Output of a DFT surrogate for possibly hypothetical materials (not calculations):

[ML-HSE06] NbCu3Te4 (P-43m), niobium-site nickel (Ni_Nb) (remark: further charges may be stable): (0/1−) CTL above the VBM = 0.5 eV
[ML-r²SCAN+rVV10 with HSE06 band edges] Sr5Zn6Si2As10 (P1), interstitial As (remark: further charges may be stable): (0/1−) CTL above the VBM = 0.4 eV
[ML-DD-RSH-CAM] stannite-type CdCu2GeTe4, tellurium-site nitrogen (N_Te) (remark: further charges may be stable): (0/1−) CTL above the VBM = 0.0 eV
[ML-r²SCAN with HSE06 band edges] palmierite-type V2Sr3O8, interstitial oxygen (O_i) (remark: further charges may be stable): (0/1−) CTL above the VBM = 3.1 eV